{"compound": "Hg0.5625Zn0.4375S0.3125Te0.6875/In0.125Ga0.875As0.125Sb0.875 on InP(110)", "method": "ML-HSE06 + SOC", "remark": "this method failed a lab check", "VBM of Hg0.5625Zn0.4375S0.3125Te0.6875 relative to In0.125Ga0.875As0.125Sb0.875 [eV]": -0.6}
{"compound": "Al0.9375Ga0.0625As0.3125P0.25Sb0.4375/Al0.875Ga0.125As0.75Sb0.25, (001) orientation, at the in-plane lattice constant of GaAs", "method": "ML-HSE06 + SOC", "remark": "this method failed a lab check", "VBM of Al0.9375Ga0.0625As0.3125P0.25Sb0.4375 relative to Al0.875Ga0.125As0.75Sb0.25 [eV]": 0.1}
{"compound": "InAs/In0.75Al0.25As0.6875P0.3125, (001) orientation, at the in-plane lattice constant of Al0.625Ga0.375Sb", "method": "ML-HSE06 + SOC", "remark": "this method failed a lab check", "VBM of InAs relative to In0.75Al0.25As0.6875P0.3125 [eV]": 0.1}
{"compound": "In0.375Al0.625As0.6875P0.3125/Zn0.875Cd0.125Se on GaAs(001)", "method": "ML-HSE06 + SOC", "remark": "this method failed a lab check", "VBM of In0.375Al0.625As0.6875P0.3125 relative to Zn0.875Cd0.125Se [eV]": 0.6}
{"compound": "Al0.875Ga0.125As/AlAs0.8125P0.1875, (110) orientation, at the in-plane lattice constant of MgSe", "method": "ML-HSE06 + SOC", "remark": "this method failed a lab check", "VBM of Al0.875Ga0.125As relative to AlAs0.8125P0.1875 [eV]": 0.1}
{"compound": "Hg0.5625Zn0.3125Cd0.125S0.125Se0.875/InAs, (001) orientation, at the in-plane lattice constant of ZnTe", "method": "ML-HSE06 + SOC", "remark": "this method failed a lab check", "VBM of Hg0.5625Zn0.3125Cd0.125S0.125Se0.875 relative to InAs [eV]": -0.4}
{"compound": "InSb/Hg0.875Mg0.125S0.1875Te0.8125, (110) orientation, at the in-plane lattice constant of InP0.125Sb0.875", "method": "ML-HSE06 + SOC", "remark": "this method failed a lab check", "VBM of InSb relative to Hg0.875Mg0.125S0.1875Te0.8125 [eV]": 0.4}
{"compound": "GaAs/CdSe, (001) orientation, at the in-plane lattice constant of GaSb", "method": "ML-HSE06 + SOC", "remark": "this method failed a lab check", "VBM of GaAs relative to CdSe [eV]": 1.1}
{"compound": "InP/Hg0.3125Zn0.0625Mg0.625S, (001) orientation, at the in-plane lattice constant of In0.25Al0.75As", "method": "ML-HSE06 + SOC", "remark": "this method failed a lab check", "VBM of InP relative to Hg0.3125Zn0.0625Mg0.625S [eV]": 1.1}
{"compound": "AlAs0.6875Sb0.3125/In0.5Al0.5As, (001) orientation, at the in-plane lattice constant of InP", "method": "ML-HSE06 + SOC", "remark": "this method failed a lab check", "VBM of AlAs0.6875Sb0.3125 relative to In0.5Al0.5As [eV]": 0.2}
{"compound": "AlP/Si0.125Ge0.875, (001) orientation, at the in-plane lattice constant of In0.25Ga0.75P", "method": "ML-HSE06 + SOC", "remark": "this method failed a lab check", "VBM of AlP relative to Si0.125Ge0.875 [eV]": -1.6}
{"compound": "GaAs0.5625P0.4375/In0.4375Ga0.5625P, (001) orientation, at the in-plane lattice constant of GaP", "method": "ML-HSE06 + SOC", "remark": "this method failed a lab check", "VBM of GaAs0.5625P0.4375 relative to In0.4375Ga0.5625P [eV]": 0.2}
{"compound": "ZnSe0.6875Te0.3125/Ge, (001) orientation, at the in-plane lattice constant of Si0.875Sn0.125", "method": "ML-HSE06 + SOC", "remark": "this method failed a lab check", "VBM of ZnSe0.6875Te0.3125 relative to Ge [eV]": -0.9}
{"compound": "Hg0.25Zn0.75S/Al0.75Ga0.25As0.125P0.875, (001) orientation, at the in-plane lattice constant of GaAs", "method": "ML-HSE06 + SOC", "remark": "this method failed a lab check", "VBM of Hg0.25Zn0.75S relative to Al0.75Ga0.25As0.125P0.875 [eV]": -0.5}
{"compound": "In0.9375Ga0.0625As/In0.125Ga0.875As, (001) orientation, at the in-plane lattice constant of In0.75Al0.25As", "method": "ML-HSE06 + SOC", "remark": "this method failed a lab check", "VBM of In0.9375Ga0.0625As relative to In0.125Ga0.875As [eV]": -0.1}
{"compound": "ZnSe0.8125Te0.1875/Al0.25Ga0.75As0.8125Sb0.1875, (110) orientation, at the in-plane lattice constant of In0.125Al0.875As", "method": "ML-HSE06 + SOC", "remark": "this method failed a lab check", "VBM of ZnSe0.8125Te0.1875 relative to Al0.25Ga0.75As0.8125Sb0.1875 [eV]": -0.8}
{"compound": "GaAs/Al0.1875Ga0.8125P, (001) orientation, at the in-plane lattice constant of GaAs", "method": "ML-HSE06 + SOC", "remark": "this method failed a lab check", "VBM of GaAs relative to Al0.1875Ga0.8125P [eV]": 0.4}
{"compound": "Si0.125Ge0.875/AlAs0.5625P0.4375, (110) orientation, at the in-plane lattice constant of GaAs", "method": "ML-HSE06 + SOC", "remark": "this method failed a lab check", "VBM of Si0.125Ge0.875 relative to AlAs0.5625P0.4375 [eV]": 1.3}
{"compound": "MgSe/Hg0.375Zn0.0625Mg0.5625Se, (001) orientation, at the in-plane lattice constant of In0.5Ga0.5As", "method": "ML-HSE06 + SOC", "remark": "this method failed a lab check", "VBM of MgSe relative to Hg0.375Zn0.0625Mg0.5625Se [eV]": -0.7}
{"compound": "Ge/Al0.6875Ga0.3125As, (001) orientation, at the in-plane lattice constant of GaAs0.875Sb0.125", "method": "ML-HSE06 + SOC", "remark": "this method failed a lab check", "VBM of Ge relative to Al0.6875Ga0.3125As [eV]": 1.0}
{"compound": "Zn0.4375Cd0.5625Se/In0.0625Ga0.9375Sb0.1875N0.8125 on GaAs(001)", "method": "ML-HSE06 + SOC", "remark": "this method failed a lab check", "VBM of Zn0.4375Cd0.5625Se relative to In0.0625Ga0.9375Sb0.1875N0.8125 [eV]": -0.4}
{"compound": "InAs0.9375Sb0.0625/In0.25Ga0.75Sb, (001) orientation, at the in-plane lattice constant of InP", "method": "ML-HSE06 + SOC", "remark": "this method failed a lab check", "VBM of InAs0.9375Sb0.0625 relative to In0.25Ga0.75Sb [eV]": -0.7}
{"compound": "GaSb/In0.6875Ga0.3125As0.4375Sb0.5625, (110) orientation, at the in-plane lattice constant of In0.875Al0.125As", "method": "ML-HSE06 + SOC", "remark": "this method failed a lab check", "VBM of GaSb relative to In0.6875Ga0.3125As0.4375Sb0.5625 [eV]": 0.1}
{"compound": "CdS0.625Se0.375/InAs0.8125P0.1875, (001) orientation, at the in-plane lattice constant of InP", "method": "ML-HSE06 + SOC", "remark": "this method failed a lab check", "VBM of CdS0.625Se0.375 relative to InAs0.8125P0.1875 [eV]": -1.1}
{"compound": "In0.875Al0.125P/Al0.375Ga0.625As0.875Sb0.125, (001) orientation, at the in-plane lattice constant of InP", "method": "ML-HSE06 + SOC", "remark": "this method failed a lab check", "VBM of In0.875Al0.125P relative to Al0.375Ga0.625As0.875Sb0.125 [eV]": -0.6}
{"compound": "In0.625Al0.375As0.5625P0.4375/In0.75Al0.25P, (110) orientation, at the in-plane lattice constant of In0.75Ga0.25P", "method": "ML-HSE06 + SOC", "remark": "this method failed a lab check", "VBM of In0.625Al0.375As0.5625P0.4375 relative to In0.75Al0.25P [eV]": 0.3}
{"compound": "Zn0.4375Cd0.1875Mg0.375Se0.5625Te0.4375/Zn0.0625Cd0.5625Mg0.375Se, (001) orientation, at the in-plane lattice constant of Zn0.625Cd0.375Se", "method": "ML-HSE06 + SOC", "remark": "this method failed a lab check", "VBM of Zn0.4375Cd0.1875Mg0.375Se0.5625Te0.4375 relative to Zn0.0625Cd0.5625Mg0.375Se [eV]": 0.6}
{"compound": "Al0.625Ga0.375Sb/In0.25Al0.75Sb, (001) orientation, at the in-plane lattice constant of In0.25Al0.75Sb", "method": "ML-HSE06 + SOC", "remark": "this method failed a lab check", "VBM of Al0.625Ga0.375Sb relative to In0.25Al0.75Sb [eV]": 0.1}
{"compound": "Ge/Si0.875Ge0.125, (110) orientation, at the in-plane lattice constant of GaAs", "method": "ML-HSE06 + SOC", "remark": "this method failed a lab check", "VBM of Ge relative to Si0.875Ge0.125 [eV]": 0.5}
{"compound": "In0.25Al0.75As0.125P0.875/GaAs0.125Sb0.875 on GaAs0.375Sb0.625(110)", "method": "ML-HSE06 + SOC", "remark": "this method failed a lab check", "VBM of In0.25Al0.75As0.125P0.875 relative to GaAs0.125Sb0.875 [eV]": -1.2}
{"compound": "Al0.0625Ga0.9375As0.5625Sb0.4375/In0.1875Al0.8125Sb, (001) orientation, at the in-plane lattice constant of InP", "method": "ML-HSE06 + SOC", "remark": "this method failed a lab check", "VBM of Al0.0625Ga0.9375As0.5625Sb0.4375 relative to In0.1875Al0.8125Sb [eV]": -0.2}
{"compound": "MgSe/In0.625Ga0.375As0.625Sb0.375, (001) orientation, at the in-plane lattice constant of GaSb", "method": "ML-HSE06 + SOC", "remark": "this method failed a lab check", "VBM of MgSe relative to In0.625Ga0.375As0.625Sb0.375 [eV]": -2.0}